* orthorhombic Ca12La3AlN12 (Pna2_1), at 300 kelvin: ML-r2SCAN+rVV10 isotopically pure lattice thermal conductivity 2.2 W/(m K)
* Rb2Zn5As4 (Cmcm): ML-r2SCANh formation energy -0.5 eV per atom
* Ti3GeO8 (C222), La on Ti's site, in the growth that favours it most: ML-r2SCAN with HSE06 band edges (remark: further charges may be stable) formation energy with Fermi level in mid gap 3.4 eV
* rhombohedral Co2Sn3Te3 (R-3): ML-r²SCAN hole mass 0.26 m_e
* InGaS2 (P21/m), (001) surface: ML-r2SCAN+rVV10 ionization potential 5.8 eV
* monoclinic RbSrPO4 (P2_1/m): ML-r2SCAN+rVV10 formation energy -2.9 eV per atom
* monoclinic Pb13O10Br6 (C2/c), Br–Pb antisite pair, charge: 0: ML-r²SCAN energy to exchange two nearby atoms 3.2 eV
* Ga4AsSb3 (Amm2), (010) surface: an ML model of the study of adsorption in HSE06+D4 (starting from r2SCAN+rVV10's structures) adsorption energy of S by HSE06+D4 -0.3 eV
* cubic Hf2PdP (331) surface (Fm-3m): ML-r²SCAN surface energy 1.4 J/m²
* orthorhombic Sr3MoO6 (Cmc2_1): ML-r²SCAN static dielectric constant 10
* cubic CrGe3 (Pm-3m): ML-r²SCAN bulk modulus 86 GPa
* melt-quenched amorphous Sb-Te-As-Sn (39 at.% Te, 9 at.% As and 9 at.% Sn, balance Sb): ML-r2SCAN+rVV10 (remark: a learned potential made the glass) density 6.0 g/cm³
* BaTi5O11 (P21/c), (100) surface: ML-r²SCAN ionization potential 7.0 eV
* hexagonal Mg (11-22) surface (P6_3/mmc): ML-r²SCAN surface energy 0.7 J/m²
* monoclinic Rh6Al19 (C2/m): ML-r²SCAN plasma frequency 2.9 eV
* monoclinic La4IrAu (P2_1/m): ML-r²SCAN estimated band gap 0.0 eV
* LaYF2Cl4 (R32), (0001) surface: ML-r²SCAN ionization potential 8.7 eV
* orthorhombic AgTa2Se4 (001) surface (Pmc2_1): ML-optB88-vdW surface energy 0.5 J/m²
* monolayer MoTe2 in contact with NbS2: ML-r2SCAN+rVV10 unrelaxed work of separation 0.4 J/m²
* triclinic Li4Mn3Ti5O16 (P1): ML-r2SCAN+U and HSE06 electronic permittivity 4.6
* amorphous Ba61Zn28Sc11 oxide: ML-r2SCAN+rVV10 (remark: a learned potential made the glass) density 5.4 g/cm³
* P21/m MoTe2(001) on P-3m1 Ta2C(10-10), fit 2: ML-r2SCAN+rVV10 (remark: this method failed a lab check) work of separation 2.0 J/m²
* cubic Zr3Ni6Mg2 (Im-3m): ML-r²SCAN plasma frequency 2.3 eV
* tetragonal CuGaSe2(110) grown on orthorhombic Ti3B4(001): ML-r2SCAN+rVV10 (remark: this method failed a lab check) work of separation 2.3 J/m²